Rough figures, taken from calculations and perturbed at random

Formula	Symmetry	Case	Functional	Remark	Result
monoclinic ZrO2	-	nearest-neighbor pair of Ga at a Zr site and a F_O substitution	approximate HSE06	-	transition level above valence band (0/-2) 5.21 eV
bixbyite In2O3	-	Hf_In-V_In complex	approximate HSE06	Hf_In–v_In(+2) can rearrange into a lower defect; the host may rearrange around Hf_In–v_In(+2); the host may rearrange around Hf_In–v_In(+1)	transition level above valence band (+2/+1) 0.15 eV
α-quartz SiO2	-	interstitial Cu	approximate HSE06	the host may rearrange around Cu_i(-1)	transition level below conduction band (+1/-1) 1.83 eV
SiGe, ordered as zinc blende (the real alloy is random)	-	As at a Si site paired with a vacancy on the Ge site	approximate HSE06	As_Si–v_Ge(0) can rearrange into a lower defect; v_Ge(-1) can rearrange into a lower defect	binding energy (positive if they attract) (As_Si(+1) + v_Ge(-1) → As_Si–v_Ge(0)) 1 eV
HfZrO4	Pc	Sc on the Hf site next to W substituting for Hf, an ordered alloy	approximate HSE06	-	binding energy of the pair in charge state 0 -0.14 eV
zincite (ZnO)	-	vacancy of Zn next to a vacancy of Zn	approximate HSE06	the host may rearrange around v_Zn–v_Zn(0)	binding energy for all-neutral constituents 2.32 eV
zinc-blende CdTe	-	P on Te's site next to P on Te's site	approximate HSE06	a lower state of P_Te–P_Te(+1) may be missing	transition level above valence band (+2/+1) 0.15 eV
monoclinic HfO2	P21/c	N interstitial immediately neighbouring F at a site normally held by O	approximate HSE06	F_O–N_i can rearrange into a lower defect; N_i can rearrange into a lower defect	binding energy (positive if they attract) (between neutral defects) 3.73 eV